* ZnAlGe2Se4 in P2/m: ML-r2SCAN meta-GGA mean sound speed 2.55 km s⁻¹
* silver hexafluorosilicate (Ag₂SiF₆) in C2/m: ML-r2SCAN meta-GGA infrared intensity sum 2335 km/mol
* Ga₄AlBe₁₂C₃ in Cmcm: ML-r2SCAN meta-GGA ε_2^inter(1 eV) 19.4
* AuRhNb in Cmcm: ML-r2SCAN meta-GGA ε_2^inter(0.75 eV) 35.5
* Cu6Mg3Sn3Se4S8 in Cm, Sn vacancy, in the growth that favours it most: ML-r2SCAN with HSE06 band edges (remark: further charges may be stable) formation energy (charge 0, Fermi level at VBM) 3.36 eV
* BiRbO₂ in R-3m: ML-r2SCAN shifted to the HSE06 gap Δn (long-wavelength limit) 0.184
* Au₄CdRb₂S₄ in Ibam: ML-HSE06 hybrid DFT normal-incidence reflectivity from ε_∞ 0.141
* HgCs₂O₂ in I4/mmm, (301) surface plane, from the bulk band edges: ML-r2SCAN meta-GGA electron affinity (EA) 0.97 eV